Approximate values from a learned model for known or invented materials (not first-principles results).

We ran an ML model of a dielectric-dependent hybrid with spin–orbit coupling on CaTiO3/SrHfO3, (001) orientation, at the in-plane lattice constant of LaGaO3 (remark: this method failed a lab check) and found that its electron barrier from the first layer into the second is 2.05 eV.
We ran ML-r2SCAN+rVV10 with HSE06 band edges on tetragonal Ba2OTe(001) on tetragonal CuGaS2(101) and found that its valence offset (film less substrate) is 0.25 eV.
When the NiSc4Ge8(110) surface (No. 25) is calculated with ML-r²SCAN, the surface energy is 1.09 J/m2.
When La0.5Bi0.5Al0.25Sc0.75O3/KTa0.75Nb0.25O3, (001) orientation, at the in-plane lattice constant of YSc0.25In0.75O3 is calculated with an ML model of a dielectric-dependent hybrid with spin–orbit coupling (remark: this method failed a lab check), the electron barrier from the first layer into the second is -1.14 eV.
When the SnBa2Te4(101) surface (No. 11) (from the bulk band edges) is calculated with ML-r2SCAN+rVV10, the ionization potential is 4.58 eV.
We ran ML-GGA-PBEsol on the Mn2Cr3V(100) surface (No. 8) and found that its work function is 4.17 eV.
We ran ML-r²SCAN on the ZnTi2ErTe4As(012) surface (No. 59) and found that its surface energy is 0.48 J/m2.
We ran ML-r2SCAN+rVV10 with HSE06 band edges on a hafnium dopant on an indium site in Al2InAs3 (No. 9) (at the allowed chemical potentials that minimize its formation energy) (remark: further charges may be stable) and found that its formation energy with Fermi level in mid gap is 1.92 eV.
When InZn2Co (No. 65) is calculated with ML-r²SCAN, the resistivity at 300 K is 28.9 μΩ cm.
We ran ML-r2SCAN+rVV10 with HSE06 band edges on Fm-3m ScAs(100) on P42/nmc HfO2(101) (remark: this method failed a lab check) and found that its electron barrier is 2.08 eV.
When Ta2ZnCuO7 (No. 7) is calculated with ML-r2SCAN+U, the shear modulus is 80 GPa.
We ran an ML model of a dielectric-dependent hybrid with spin–orbit coupling on PbTiO3/LaAlO3, (001) orientation, at the in-plane lattice constant of LaGaO3 (remark: this method failed a lab check) and found that its electron barrier from the first layer into the second is 1.94 eV.
When IrRb2Cs3O6 (No. 12) is calculated with ML-HSE, the predicted band gap is 0.84 eV.
When a magnesium vacancy defect in Ag2MgSe2O6 (No. 12) is calculated with ML-DD-RSH-CAM (remark: further charges may be stable), the transition level above valence band (0/-1) is 1.17 eV.
We ran ML-r²SCAN on SiO2/HfO2 (amorphous, dipole layer: Pb oxide) (remark: a learned potential made the glass; this method failed a lab check; the HfO2 is largely crystalline) and found that its threshold shift is -0.914 V.
When the (111) surface of LuCr6 (Pm-3m) is calculated with ML-RPBE, the adsorption energy of N by RPBE is -2.06 eV.
When the Hf-terminated SrHfO3(010) (orthorhombic perovskite structure)/Na(110) interface is calculated with ML-r2SCAN+rVV10 with HSE06 band edges, the electron barrier is 0.89 eV.
We ran ML-r2SCAN+rVV10 with HSE06 band edges on an orthorhombic V3B4(001)/trigonal HfS2(0001) Schottky contact (remark: this method failed a lab check) and found that its electron barrier is 0.22 eV.
When RbMgBr3 (P63/mmc) is calculated with ML-HSE, the electronic permittivity is 2.95.
We ran ML-r2SCAN+rVV10 on Na3Y(PO4)2 (C2/m) and found that its formation energy is -2.83 eV/atom.
We ran ML-RPBE on the (102) surface of NiPtZn2 (P4/mmm) and found that its adsorption energy of N by RPBE is 0.96 eV.
When K2MnGeF6 (R-3) is calculated with ML-r2SCAN+U, the predicted band gap is 3.86 eV.
We ran ML-r²SCAN on the W3Cr(10-10) surface (No. 194) and found that its work function is 4.66 eV.
We ran ML-r2SCAN+rVV10 on the 1L MoTe2/Tl(0001) interface and found that its unrelaxed work of separation is 0.48 J/m².